Formula & Symmetry & Case & Theory & Remark & Result \\
\hline
Pu$_{2}$Ti$_{2}$Ag$_{5}$P$_{3}$O$_{20}$ & R$\bar{3}$c & - & ML-r2SCAN meta-GGA & - & electron effective mass m* 22.4 m_e \\
melt-quenched amorphous Al$_{22}$Si$_{9}$As$_{16}$Se$_{53}$ & - & - & ML-r2SCAN+D3 & a learned potential made the glass & estimated band gap (tail states excluded) 2.14 eV \\
BePdS$_{2}$ (1 1 4) surface & P4$_{2}$/mmc & - & ML-r2SCAN meta-GGA & - & VBM depth below vacuum 5.95 eV \\
ScTi$_{16}$CrSi$_{16}$B$_{4}$ & P4/mmm & - & ML-r2SCAN meta-GGA & - & ΔE$_{f}$ -0.75 eV/atom \\
tetragonal RbLi(NO3)2 & P-421m & manganese substituting for nitrogen & ML-r2SCAN with HSE06 band edges & further charges may be stable & charge-state transition level (0/−1) referenced to the VBM 3.86 eV \\
Rb$_{3}$Ba$_{2}$PuV$_{3}$O$_{13}$ & C2/m & - & ML-r2SCAN meta-GGA & - & electron effective mass m* 23.6 m_e \\
amorphous Si90B10 oxynitride with 22% N & - & - & ML-r2SCAN with HSE06's shift & a learned potential made the glass; this method failed a lab check & estimated optical band gap E$_{g}$ from the Tauc plot 5.71 eV \\
Cu$_{2}$InAlS$_{4}$ & I$\bar{4}$2m & substitutional hydrogen on the sulfur site & ML-r2SCAN with HSE06 band edges & further charges may be stable & charge-state transition level (+1/0) referenced to the VBM 0.95 eV \\
Tl$_{2}$PbNb$_{2}$O$_{7}$ & C2/m & - & ML-HSE06 hybrid DFT & - & high-frequency relative permittivity 5.72 \\
HoSiS$_{2}$ & Pnma & holmium vacancy defect, in the growth environment that most promotes this defect & ML-r2SCAN with HSE06 band edges & further charges may be stable & defect formation energy at mid-gap 1.79 eV \\
Sr2Bi2Se5 & Pnma & neutral Se vacancy, Se-rich & ML-HSE06+D3 & - & defect formation energy 2.03 eV \\
Sr$_{0.5}$Pb$_{0.5}$Sn$_{0.75}$Ti$_{0.25}$O$_{3}$/Ag$_{0.5}$K$_{0.5}$TaO$_{3}$ heterostructure on SrTiO$_{3}$(001) & - & - & an ML model of a dielectric-dependent hybrid + SOC & this method failed a lab check & barrier height for holes going from Sr$_{0.5}$Pb$_{0.5}$Sn$_{0.75}$Ti$_{0.25}$O$_{3}$ to K$_{0.5}$Ag$_{0.5}$TaO$_{3}$ 0.57 eV \\
La$_{2}$HfSb$_{2}$CO$_{12}$ & Pnma & - & ML-r2SCAN meta-GGA & - & hole effective mass m$_{p}$* 5.9 m_e \\
1L-SnSe$_{2}$ in contact with Nb(110) & - & - & ML-r2SCAN+rVV10 with HSE06 band edges & this method failed a lab check & E$_{c}$ − E$_{F}$ at the interface 0.59 eV \\
Mg3HgS4 & P-4m2 & neutral S vacancy, S-rich & ML-r2SCAN meta-GGA & - & defect formation energy 2.33 eV \\
ZrZn$_{3}$B (1 0 0) surface & Pm$\bar{3}$m & - & ML-r2SCAN+rVV10 & - & surface energy σ 1.61 J m⁻² \\
amorphous Sr53Ti37Ta10 oxide & - & - & ML-r2SCAN+rVV10 & a learned potential made the glass & density 4.66 g/cm3 \\
interface between Ag(111) and B$_{2}$O$_{3}$(01$\bar{1}$1) (trigonal boria structure) & - & - & ML-r2SCAN+rVV10 with HSE06 band edges & - & E$_{c}$ − E$_{F}$ at the interface 2.96 eV \\
La$_{5}$Y$_{2}$Pt$_{2}$Au$_{7}$ & Immm & - & ML-DFT (PBEsol) & - & ΔE$_{f}$ -0.86 eV/atom \\
Ca$_{4}$Si$_{6}$Pd$_{3}$Rh$_{9}$ & P$\bar{6}$2m & - & ML-r2SCAN meta-GGA & - & bulk modulus 154 GPa \\
MgCd3Cl8 & Cmmm & - & ML-r2SCAN+rVV10 & - & electron effective mass m* 0.38 m_e \\
melt-quenched amorphous 68.2TiO$_{2}$·13.6Nb$_{2}$O$_{5}$·18.2SiO$_{2}$ & - & - & ML-r2SCAN meta-GGA & a learned potential made the glass & static k value 21.1 \\
amorphous Si49Y22Al20Ti9 oxynitride with 31% N & - & - & an ML model of a learned potential & - & density 3.44 g/cm3 \\
C$_{6}$H$_{12}$ClCuNO$_{5}$ & Cc & - & ML-r2SCAN+rVV10 & - & ΔE$_{f}$ -0.54 eV/atom \\